Machine-learning estimates, not calculations

SiC (P63mc), interstitially diffusing O with charge +2, 4H by surrogate HSE06 => hopping barrier for long-range diffusion 3.17 eV